Neural-network predictions

ML-r²SCAN+rVV10 gives AuGaZn3 (space group P-1) an elastic stiffness constant C11 of 136 GPa.
ML-r2SCAN meta-GGA predicts that ZrW5Ni6 (space group Immm) has an elastic stiffness constant C11 of 371 GPa.